Surrogate-model predictions

Q: What does estimated r2SCAN+rVV10 give for Pb(001) on KCl(110) (rock salt structure) (remark: this method failed a lab check: a work of adhesion's change between two substrates)?
A: The work of separation is 0.28 J m⁻².

Task: estimate the estimated r2SCAN+rVV10 result for a film of cubic LaSn3 (100) on cubic YIr2 (100).
Answer: work of separation 2.81 J m⁻²

Q: What does estimated r2SCAN+rVV10 give for P63/mcm Ta5N6(0001) on P42/nmc HfO2(100) (remark: this method failed a lab check: work of separation)?
A: The work of separation is 2.43 J m⁻².

Task: estimate the estimated r2SCAN+rVV10 result for a film of hexagonal BeO (10-10) on orthorhombic InBr (010).
Answer: work of separation 0.42 J m⁻²

Q: What does estimated r2SCAN+rVV10 give for a film of cubic Mo (110) on cubic Rb2O (110) (remark: this method failed a lab check: work of separation)?
A: The work of separation is 1.17 J m⁻².

Q: What does estimated r2SCAN+rVV10 give for Im-3m Na(110) on P2/c MgWO4(010) (remark: this method failed a lab check: work of separation)?
A: The work of separation is 0.55 J m⁻².

Q: What does estimated r2SCAN+rVV10 give for a film of cubic ZnTe (100) on tetragonal PbTiO3 (210)?
A: The work of separation is 0.86 J m⁻².

Task: estimate the estimated r2SCAN+rVV10 result for a film of cubic NbIr3 (100) on trigonal SrMg2Sb2 (0001) (remark: this method failed a lab check: work of separation).
Answer: work of separation 2.86 J m⁻²